Learned estimates of DFT results for known or invented materials:

Formula; Symmetry; Method; Average electron effective mass [m_0]
ScRb2Si4O10F; I4/m; ML-DFT (r2SCAN); 0.55
C10H10O2S2; P21; ML-r²SCAN+rVV10; 4.3
CaCl2·4H2O; P-1; ML-r²SCAN+rVV10; 0.47
W7CrMg8O32; Pnna; ML-DFT (r2SCAN); 17.2